All values below are estimates from a machine-learned model of what the named method would give, not calculations or measurements. Some random noise has been added.

The estimated r2SCAN number for the relaxed adhesion energy (work per area to split the interface, minimized over which surface keeps the impurity) of Tl(0001) on TiC(001) (rock salt structure) with 10.7 atoms of Mn per square nanometre where the two meet (remark: not checked against measurements) is 1.97 J/m2.
Estimated r2SCAN+rVV10 puts the relaxed work of separation (cost per unit area of detaching the film, with the impurity on the more favourable face) for Sb(0001) on Ta2C(01-11) (anti-CdI2 structure) with 8.2 atoms/nm² of P where the two meet (remark: this method has passed no lab check, and failed one on pairs that react) at 0.5 J/m2.
The estimated r2SCAN prediction for the relaxed work of adhesion of NiAl(110)/TiB(101) (FeB structure) with N at a dose of 1.2e15 cm^-2 between film and substrate (remark: not checked against measurements) is 2.14 J/m2.
For NiAl(110)/MoSi2(001) (molybdenum disilicide structure) with 9.8e14 atoms/cm² of N between film and substrate (remark: not checked against measurements), we find the estimated r2SCAN relaxed work of separation to be 1.81 J/m2.
The estimated r2SCAN prediction for the relaxed work of separation (cost per unit area of detaching the film, with the impurity on the more favourable face) of Sn(100) on CoSi2(111) (fluorite structure) with 2.5e14 N atoms per square centimetre where the two meet (remark: not checked against measurements) is 1.3 J/m2.
Note on CoSi2(111) (fluorite structure) covered first with 10.2 atoms of O per square nanometre and then with NiAl(110) (remark: this method has passed no lab check, and failed one on pairs that react): work of separation after relaxation with estimated r2SCAN+rVV10 is 0.92 J/m2.
We report the estimated r2SCAN+rVV10 relaxed separation work for Sn(100) deposited over F at a dose of 3.8e14 cm^-2 on Pd2Si(11-21) (Fe2P structure) (remark: this method has passed no lab check, and failed one on pairs that react) as 1.1 J/m2.
If estimated r2SCAN+rVV10 is used for Nb(110) deposited over Zr at an areal density of 7.8 nm^-2 on Ti2N(111) (anti-rutile structure) (remark: this method has passed no lab check, and failed one on pairs that react), the resulting work of adhesion (energy per area to part the interface into relaxed surfaces, leaving the impurity where the energy is lower) is about 2.6 J/m2.
In estimated r2SCAN+rVV10, the relaxed adhesion energy (work per area to split the interface, minimized over which surface keeps the impurity) associated with an interface holding an amount of N equivalent to 0.67 ML between NiAl(110) and Ti2N(110) (anti-rutile structure) (remark: this method has passed no lab check, and failed one on pairs that react) is about 2.04 J/m2.
Using estimated r2SCAN, we find that the work of separation (relaxed, with the impurity staying on whichever surface gives the lower energy) for a layer of Ta(110) on a substrate of AlF3(10-10) (rhombohedral trifluoride structure) with 0.94 ML of C sandwiched between them (remark: not checked against measurements) is 1.3 J/m2.
